| crystal | method | remark | average coordination number Z |
|---|---|---|---|
| amorphous Y31Ga19Se50 | ML-r2SCAN+rVV10 | a learned potential made the glass | 5 |
| amorphous Ge45Ga30Te25 | ML-r2SCAN+rVV10 | a learned potential made the glass | 4 |
| amorphous B76H17N7 (1.175 g/cc) | ML-r2SCAN+rVV10 | a learned potential made the glass; the potential biases the coordination | 5 |
| amorphous Si53As23Nb24 | ML-r2SCAN+rVV10 | a learned potential made the glass | 7 |
| amorphous Si74N26 at 2.482 g/cm³ | ML-r2SCAN+rVV10 | a learned potential made the glass; the potential biases the coordination | 4 |
| amorphous Ge41Sb8Te15Se36 (at.%) | ML-r2SCAN+rVV10 | a learned potential made the glass | 3 |
| amorphous Ga17In20Ge51S12 | ML-r2SCAN+rVV10 | a learned potential made the glass | 4 |
| amorphous B12P72O5H11 (at.%, 2.135 g/cc) | ML-r2SCAN+rVV10 | a learned potential made the glass; the potential biases the coordination | 4 |
| amorphous C21H58Si21 at 2.309 g/cm³ | ML-r2SCAN+rVV10 | a learned potential made the glass; the potential biases the coordination | 4 |
| amorphous C25Si75 (2.560 g/cc) | ML-r2SCAN+rVV10 | a learned potential made the glass; the potential biases the coordination | 4 |
| amorphous Hf16B27P57 (at.%) | ML-DFT-r2SCAN | a learned potential made the glass | 6 |
| amorphous Ca50La32Zr18 (at.%) | ML-DFT-r2SCAN | a learned potential made the glass | 12 |
| amorphous Si14As16Ge13Te57 | ML-r2SCAN+rVV10 | a learned potential made the glass | 3 |
| amorphous Ni54Y33Zr13 (at.%) | ML-DFT-r2SCAN | a learned potential made the glass | 12 |
| amorphous Fe64Hf16B20 (at.%) | ML-DFT-r2SCAN | a learned potential made the glass | 12 |
| amorphous Fe52Ni16Si32 (at.%) | ML-DFT-r2SCAN | a learned potential made the glass | 12 |
| amorphous Fe45Si14Co34Zn7 | ML-DFT-r2SCAN | a learned potential made the glass | 13 |
| amorphous Ta14As54Te32 (at.%) | ML-r2SCAN+rVV10 | a learned potential made the glass | 4 |
| amorphous As27Te38Se14S21 (at.%) | ML-r2SCAN+rVV10 | a learned potential made the glass | 2 |
| amorphous Fe32Nb11B57 (at.%) | ML-DFT-r2SCAN | a learned potential made the glass | 11 |
| amorphous Ga16As53Te31 (at.%) | ML-r2SCAN+rVV10 | a learned potential made the glass | 3 |
| amorphous Ga12Ge40Se48 (at.%) | ML-r2SCAN+rVV10 | a learned potential made the glass | 3 |
| amorphous Fe71Ta26C3 (at.%) | ML-DFT-r2SCAN | a learned potential made the glass | 12 |
| amorphous Fe74W21Ta5 (at.%) | ML-DFT-r2SCAN | a learned potential made the glass | 13 |